Estimates for ideal, clean interfaces

[ML-r2SCAN+rVV10] Im-3m Cr(100) on I4mm Pb2ZrTiO6(110) [perovskite (100)] (remark: this method failed a lab check: work of separation): work of separation = 2.3 J m-2
[ML-r2SCAN+rVV10] Fd-3m HfW2(100) on Fm-3m CsF(100) (remark: this method failed a lab check: work of separation): work of separation = 1.1 J m-2
[ML-r2SCAN+rVV10] Ca(001) on top of α-silicon nitride-type Si3N4(10−10) (remark: this method failed its lab check): work of separation = 2.8 J m-2
[ML-r2SCAN+rVV10] hexagonal Nb2AlC(0001)/cubic AlP(100) junction (remark: this method failed a lab check: work of separation): work of separation = 3.2 J m-2
[ML-r2SCAN+rVV10] orthorhombic Co2Si(101)/tetragonal TlInTe2(110) junction (remark: this method failed a lab check: work of separation): work of separation = 1.9 J m-2
[ML-r2SCAN+rVV10] trigonal AgScSe2(10-12)/orthorhombic GeSe(100) junction: work of separation = 0.4 J m-2
[ML-r2SCAN+rVV10] Cmcm ScGe2(010) on Pnma Co2Si(001): work of separation = 3.7 J m-2
[ML-r2SCAN+rVV10] Fm-3m TaC(100) on P-4m2 InGaSb2(001) [zincblende (100)] (remark: this method failed a lab check: work of separation): work of separation = 1.2 J m-2
[ML-r2SCAN+rVV10] Li(110) on top of Mo2N(001) (remark: this method has passed no lab check, and failed one on pairs that react): work of separation = 2.3 J m-2
[ML-r2SCAN+rVV10] rhombohedral CsGeI3(11-20)/trigonal Ge3N4(10-10) junction: work of separation = 0.7 J m-2
[ML-r2SCAN+rVV10] I-42d CaGeN2(001) on P21/c Pb2O3(10-1): work of separation = 1.6 J m-2
[ML-r2SCAN+rVV10] hexagonal Ti3Se4(10-10)/orthorhombic CdP2(010) junction (remark: this method failed a lab check: work of separation): work of separation = 1.1 J m-2
[ML-r2SCAN+rVV10] orthorhombic Ti2Se(100)/rhombohedral Mo3Te4(10-11) junction: work of separation = 1.8 J m-2
[ML-r2SCAN+rVV10] cubic Ta3Al2C(100)/cubic Sc2O3(100) junction (remark: this method failed a lab check: work of separation): work of separation = 2.6 J m-2
[ML-r2SCAN+rVV10] hexagonal ZrB2(0001)/cubic Mg2Sn(111) junction (remark: this method failed a lab check: work of separation): work of separation = 1.9 J m-2
[ML-r2SCAN+rVV10] tetragonal AgGaS2(101)/tetragonal Sm2O2Te(103) junction: work of separation = 0.7 J m-2
[ML-r2SCAN+rVV10] Fm-3m CaO(100) on I41/a SrMoO4(001): work of separation = 0.5 J m-2
[ML-r2SCAN+rVV10] tetragonal MnIr(101)/hexagonal Ti3AlC2(0001) junction: work of separation = 4.7 J m-2
[ML-r2SCAN+rVV10] rhombohedral PtCoO2(0001)/orthorhombic BaPd(010) junction: work of separation = 3.3 J m-2
[ML-r2SCAN+rVV10] Sc(0001) on Ni2Si(100) (Co2Si structure) (remark: this method has passed no lab check, and failed one on pairs that react): work of separation = 4 J m-2
[ML-r2SCAN+rVV10] tetragonal CuAu(001)/rhombohedral InSe(0001) junction (remark: this method failed a lab check: work of separation): work of separation = 1 J m-2
[ML-r2SCAN+rVV10] Fm-3m Pb(100) on P-62m TaN(10-10): work of separation = 2.1 J m-2
[ML-r2SCAN+rVV10] tetragonal WSi2(110)/SiO2(100) [P4_32_12] junction (remark: this method failed a lab check: work of separation): work of separation = 2.8 J m-2
[ML-r2SCAN+rVV10] cubic HfIr3(111)/cubic RuAl(111) junction: work of separation = 4.7 J m-2